# Surrogate-model predictions for real and hypothetical materials

When Zr(0001)/Y2SiO5(−111) is calculated with ML-r²SCAN+rVV10 with HSE06 band edges, the φBn is 1.95 eV.